{"compound": "InIr5Ta4", "space_group": "Pmmm", "method": "ML-DFT (r2SCAN)", "formation energy with spin-orbit coupling [eV/atom]": -0.54}
{"compound": "AsHfNa2Te4", "space_group": "P2/m", "method": "ML-r2SCAN+rVV10", "formation energy with spin-orbit coupling [eV/atom]": -0.72}
{"compound": "Al2Mn3O16Sb2Y", "space_group": "Cm", "method": "ML-r2SCAN+U", "formation energy with spin-orbit coupling [eV/atom]": -2.30}
{"compound": "Co2Cu2SSe6Sm6", "space_group": "C2/m", "method": "ML-r2SCAN+rVV10", "formation energy with spin-orbit coupling [eV/atom]": -1.58}
{"compound": "MnAg2Au6", "space_group": "C2/m", "method": "ML-DFT (r2SCAN)", "formation energy with spin-orbit coupling [eV/atom]": -0.11}
{"compound": "GeLaPd2Rh", "space_group": "I4mm", "method": "ML-DFT (r2SCAN)", "formation energy with spin-orbit coupling [eV/atom]": -0.81}
{"compound": "B2Rh", "space_group": "Pmmn", "method": "ML-DFT (r2SCAN)", "formation energy with spin-orbit coupling [eV/atom]": -0.18}
{"compound": "La2Sn3Zn3", "space_group": "Pmmm", "method": "ML-DFT (r2SCAN)", "formation energy with spin-orbit coupling [eV/atom]": -0.48}
{"compound": "La5Se4Zn", "space_group": "I4/m", "method": "ML-r2SCAN+rVV10", "formation energy with spin-orbit coupling [eV/atom]": -1.86}
{"compound": "HfLaRh2Sc2Si2", "space_group": "P4/mmm", "method": "ML-DFT (r2SCAN)", "formation energy with spin-orbit coupling [eV/atom]": -0.86}
{"compound": "Cl4Cs2I2Pb", "space_group": "I4/mmm", "method": "ML-r2SCAN+rVV10", "formation energy with spin-orbit coupling [eV/atom]": -1.48}
{"compound": "CoMn2Sb6", "space_group": "P-31m", "method": "ML-r2SCAN+rVV10", "formation energy with spin-orbit coupling [eV/atom]": -0.04}
{"compound": "Cl12HgK2Pb2Zr", "space_group": "R-3m", "method": "ML-r2SCAN+rVV10", "formation energy with spin-orbit coupling [eV/atom]": -1.71}
{"compound": "Cu2MnTeSe6", "space_group": "R3", "method": "ML-r2SCAN+U", "formation energy with spin-orbit coupling [eV/atom]": -0.25}
{"compound": "K2BaThSe4", "space_group": "P2/m", "method": "ML-r2SCAN+rVV10", "formation energy with spin-orbit coupling [eV/atom]": -1.96}
{"compound": "AuCu3Rh2", "space_group": "Cmcm", "method": "ML-DFT (r2SCAN)", "formation energy with spin-orbit coupling [eV/atom]": 0.03}
{"compound": "UTl2Ir4Rh3S12", "space_group": "P2/m", "method": "ML-r2SCAN+rVV10", "formation energy with spin-orbit coupling [eV/atom]": -0.70}
{"compound": "Ga2InIr3", "space_group": "P-3m1", "method": "ML-DFT (r2SCAN)", "formation energy with spin-orbit coupling [eV/atom]": -0.27}
{"compound": "C2Hf4SnZn", "space_group": "P-6m2", "method": "ML-DFT (r2SCAN)", "formation energy with spin-orbit coupling [eV/atom]": -0.73}
{"compound": "Ga21Ir3Li6Si7Y", "space_group": "R3", "method": "ML-DFT (r2SCAN)", "formation energy with spin-orbit coupling [eV/atom]": -0.30}
{"compound": "Ga4MnRh2", "space_group": "P4/mmm", "method": "ML-DFT (r2SCAN)", "formation energy with spin-orbit coupling [eV/atom]": -0.47}
{"compound": "KZr2N3", "space_group": "R3m", "method": "ML-DFT (r2SCAN)", "formation energy with spin-orbit coupling [eV/atom]": -1.50}
{"compound": "CoCu15Ir10Rh2", "space_group": "P1", "method": "ML-DFT (r2SCAN)", "formation energy with spin-orbit coupling [eV/atom]": 0.07}
{"compound": "TmPt2In", "space_group": "Fm-3m", "method": "ML-DFT (r2SCAN)", "formation energy with spin-orbit coupling [eV/atom]": -1.02}
{"compound": "Cu2Ag3Ba2", "space_group": "Cmmm", "method": "ML-DFT (r2SCAN)", "formation energy with spin-orbit coupling [eV/atom]": -0.12}
{"compound": "CaGe2Pt", "space_group": "Immm", "method": "ML-DFT (r2SCAN)", "formation energy with spin-orbit coupling [eV/atom]": -0.77}
{"compound": "SbSc5Si2", "space_group": "I4/mcm", "method": "ML-DFT (r2SCAN)", "formation energy with spin-orbit coupling [eV/atom]": -0.81}
{"compound": "Mn6Os7Al16", "space_group": "I4/mcm", "method": "ML-DFT (r2SCAN)", "formation energy with spin-orbit coupling [eV/atom]": -0.44}
{"compound": "Al2Mg2Se3Te2", "space_group": "P-3m1", "method": "ML-r2SCAN+rVV10", "formation energy with spin-orbit coupling [eV/atom]": -1.04}
{"compound": "Cu2Mg2Ni3Sn3", "space_group": "P1", "method": "ML-DFT (r2SCAN)", "formation energy with spin-orbit coupling [eV/atom]": -0.15}
{"compound": "Ba4Bi4Ga", "space_group": "P42/nmc", "method": "ML-r2SCAN+rVV10", "formation energy with spin-orbit coupling [eV/atom]": -0.97}
{"compound": "AgBr6Rb2Yb", "space_group": "Fm-3m", "method": "ML-r2SCAN+rVV10", "formation energy with spin-orbit coupling [eV/atom]": -1.67}